Surrogate-model predictions

- α-Ge, Li–As complex (Li_i–As_Ge): ML-estimated HSE (remark: shallow levels aren't counted) transition level above valence band (+2/0) 0.56 eV
- zincblende GaP (space group F-43m, No. 216), pair made of interstitial vanadium and a Re substitutional on Ga: ML-HSE (remark: shallow levels aren't counted) transition level above valence band (0/-1) 1.85 eV
- zincblende GaAs (space group F-43m, No. 216), C–Sr complex (C_i–Sr_Ga): ML-estimated HSE (remark: shallow levels aren't counted) transition level above valence band (0/-1) 0.61 eV
- hexagonal GaN, N–Be complex (N_i–Be_i): ML-predicted HSE binding energy (positive if they attract) (Be_i(+2) + N_i(0) → Be_i–N_i(+2)) 1.01 eV
- hexagonal La2O3 (space group P-3m1), F on O's site next to In on La's site: ML-estimated HSE binding energy (positive if they attract) (between neutral defects) 0.51 eV
- CuAu-I ordered In0.5Ga0.5As, Si–Hf complex (Si_In–Hf_In), ordered alloy structure: surrogate HSE binding energy (positive if they attract) (between neutral defects) -0.29 eV
- bixbyite Y2O3, Cu_i migration, doubly positive: ML-HSE migration barrier 1.34 eV
- anatase TiO2, Re–vacancy pair moving on the Ti sublattice, triply negative: ML-r²SCAN migration barrier 2.89 eV
- zincblende ZnS, Si–Al complex (Si_Zn–Al_Zn): surrogate HSE binding energy (positive if they attract) (Al_Zn(+1) + Si_Zn(0) → Al_Zn–Si_Zn(+1)) 0.23 eV
- α-Al2O3 (space group R-3c), Ca on Al's site next to Hf on Al's site: surrogate HSE binding energy (positive if they attract) (Fermi level at mid-gap) 0.72 eV
- tetragonal SrTiO3, Re–B complex (Re_Sr–B_Sr): ML-estimated HSE binding energy (positive if they attract) (between neutral defects) 0.58 eV
- hexagonal GeO2, Be–Be complex (Be_Ge–Be_Ge): ML-estimated HSE binding energy (positive if they attract) (Fermi level at the conduction band's bottom) -2.28 eV